These calculated values have been blurred a little, so none is exact.

As for F-43m YNiBi(110) on Fm-3m ThO2(110), the conduction band step from the substrate to the film with approximate r²SCAN+rVV10 with HSE06 band edges comes out at -1.54 eV.
The predicted migration energy barrier along the [0 1 0] direction for diffusion of interstitial phosphorus in θ-Al2O3 (q = -1) (remark: The lowest form's or the saddle's largest moves, in the smaller cell and then in HSE06, add up to over 0.8 Å, so HSE06's value is less sure), using approximate DFT (r2SCAN), is about 0.59 eV.
[approximate HSE06 with spin–orbit coupling] The conduction band step from the first layer to the second layer for the interface of MgSe0.5625Te0.4375 with Cd0.8125Mg0.1875Se, (001) orientation, at the in-plane lattice constant of ZnTe is about -1.05 eV.
When the arsenic–vacancy complex (As_B–V_B) in cubic BAs is treated with approximate hybrid DFT (HSE06), the association energy (neutral pair from neutral constituents, positive if bound) is 2.52 eV.
Entry for a Σ3(112) boundary in iridium decorated with interstitial P in void 2 and interstitial C in void 3: approximate DFT (r2SCAN) mean segregation energy ΔE_seg per point defect = about -1.31 eV.
Next is diffusion of interstitial zinc in α-quartz SiO2 (q = 0), where approximate DFT (r2SCAN) puts the migration energy barrier along the [0 0 1] direction at about 0.27 eV.
The approximate DFT (r2SCAN) value of the association energy ((Ta_Hf–Zr_Hf)× formed from Ta_Hf× + Zr_Hf×, positive if bound) for the tantalum–zirconium complex (Ta_Hf–Zr_Hf) in ferroelectric orthorhombic HfO2 is about -0.06 eV.
Note that the approximate dielectric-dependent hybrid with spin–orbit coupling conduction band step from the first layer to the second layer for the interface of β-Al0.25Ga1.75O3 with β-Al1.5Ga0.5O3, (010) orientation, at the in-plane lattice constant of β-Al0.25Ga1.75O3 is 1.19 eV.
Based on approximate r²SCAN+rVV10 with HSE06 band edges, the n-type SBH for P2_13 PtAl(111)/P-3m1 CaO2H2(0001) (remark: this method failed a lab check: a barrier's change between two metals on one substrate) is estimated at about 2.3 eV.
For germanium sitting on aluminum or indium sites where the In0.5Al0.5As layer meets the underlying InP(001) (1.43×10¹⁴ cm⁻²), approximate hybrid DFT (HSE06) gives the segregation energy E_seg from the InP interior as -0.11 eV.
The approximate DFT (r2SCAN) data give the E(Al site, 2nd Al0.25Ga0.75N atomic layer) − E(main interface site) for germanium sitting on aluminum or gallium sites where the Al0.25Ga0.75N layer meets the underlying GaN(0001) (2.85×10¹⁴ cm⁻²) as 0.1 eV.
Method: approximate hybrid DFT (HSE06); property: ΔE_seg (bulk Si → interface); structure: In in place of Ge or Si at the interface of Si0.5Ge0.5 on Si(111) (1.95×10¹⁴ per cm²) (remark: the alloy is an ordered stand-in); value: about -0.30 eV.
With approximate hybrid DFT (HSE06), the energy barrier for three-dimensional migration for Mn migration by the interstitial mechanism in Al2O3 (R-3c, corundum, charge +3, unpaired electrons: 2) (remark: If the spin changes on the way, to 4 unpaired electrons, the barrier in r2SCAN could be as low as 2.45 eV; In HSE06 the form with 4 unpaired electrons is 0.11 eV lower, and its own barrier is 2.27 eV) is 3.82 eV.
